Machine-learning estimates, not calculations

| Crystal | Symmetry | Case | Functional | Remark | Result |
|---|---|---|---|---|---|
| diamond cubic Si | Fd-3m | carbon-silver pair (C<sub>Si</sub>–Ag<sub>Si</sub>) | surrogate HSE06 | - | pair binding energy (p-type limit, E<sub>F</sub> = E<sub>v</sub>, positive means attraction) 0.72 eV |
| sapphire (Al<sub>2</sub>O<sub>3</sub>) | - | nitrogen-indium pair (N<sub>O</sub>–In<sub>Al</sub>) | ML-predicted HSE06 | shallow levels aren't counted | donor ionization energy (0/+) 6.69 eV |
| B3 AlAs | - | silicon-chlorine pair (Si<sub>Al</sub>–Cl<sub>As</sub>) | ML-predicted HSE06 | - | pair binding energy (Cl<sub>As</sub>[0] + Si<sub>Al</sub>[+] + e⁻ → (Cl<sub>As</sub>–Si<sub>Al</sub>)[0], positive means attraction) 0.73 eV |
| bixbyite In2O3 | Ia-3 | Zr on In's site next to interstitial N | estimated HSE06 | - | pair binding energy (Zr<sub>In</sub>[+] + N<sub>i</sub>[-] → (Zr<sub>In</sub>–N<sub>i</sub>)[0], positive means attraction) 1.06 eV |
| rutile GeO2 | P42/mnm | interstitial H next to interstitial Ni | surrogate HSE06 | - | pair binding energy (neutral pair from neutral constituents, positive means attraction) 0.43 eV |
| wurtzite GaN | - | phosphorus-manganese pair (P<sub>N</sub>–Mn<sub>Ga</sub>) | ML-HSE06 | shallow levels aren't counted | acceptor ionization energy (-/0) 2.12 eV |
| zinc-blende GaAs | F-43m | F on As's site next to Se on As's site | ML-HSE06 | shallow levels aren't counted | charge-state transition level (-/+) referenced to the VBM 1.03 eV |
| 4H-CSi | - | tellurium-bismuth pair (Te<sub>C</sub>–Bi<sub>Si</sub>) | surrogate HSE06 | - | pair binding energy (E<sub>F</sub> = E<sub>v</sub> + E<sub>g</sub>/2, positive means attraction) -0.56 eV |
| HfO<sub>2</sub> | Pca2<sub>1</sub> | vacancy-selenium pair (v<sub>O</sub>–Se<sub>O</sub>) | ML-predicted HSE06 | - | pair binding energy (neutral pair from neutral constituents, positive means attraction) 0.6 eV |
| orthorhombic N<sub>2</sub>OSi<sub>2</sub> | - | nitrogen-vacancy-assisted migration of nitrogen-site selenium, q=+2 | estimated HSE06 | - | migration barrier 4.72 eV |
| monoclinic O<sub>2</sub>Zr | P2<sub>1</sub>/c | vanadium interstitial complexed with a rhenium-for-zirconium substitution | ML-predicted HSE06 | - | pair binding energy (neutral pair from neutral constituents, positive means attraction) 0.98 eV |
| ordered Hf<sub>0.5</sub>Zr<sub>0.5</sub>O<sub>2</sub> | Pc | rhenium-magnesium pair (Re<sub>Hf</sub>–Mg<sub>Zr</sub>), ordered alloy structure | ML-HSE06 | - | pair binding energy (Fermi level at the host's own trapped hole's level, positive means attraction) -0.04 eV |
| monoclinic Ga<sub>2</sub>O<sub>3</sub> | - | oxygen-lanthanum pair (O<sub>i</sub>–La<sub>Ga</sub>) | ML-estimated HSE06 | shallow levels aren't counted | charge-state transition level (2-/0) referenced to the VBM 3.03 eV |
| periclase (MgO) | - | manganese-potassium pair (Mn<sub>i</sub>–K<sub>i</sub>) | ML-HSE06 | shallow levels aren't counted | charge-state transition level (4+/5+) referenced to the VBM 0.6 eV |
| antiferrodistortive O<sub>3</sub>SrTi | - | hafnium-copper pair (Hf<sub>Ti</sub>–Cu<sub>Ti</sub>) | ML-estimated HSE06 | - | pair binding energy (Cu<sub>Ti</sub>[+] + Hf<sub>Ti</sub>[0] → (Cu<sub>Ti</sub>–Hf<sub>Ti</sub>)[+], positive means attraction) 0.06 eV |
| cubic diamond (C) | - | germanium-fluorine pair (Ge<sub>C</sub>–F<sub>C</sub>) | estimated HSE06 | - | pair binding energy (F<sub>C</sub>[2+] + Ge<sub>C</sub>[0] → (F<sub>C</sub>–Ge<sub>C</sub>)[2+], positive means attraction) 2.12 eV |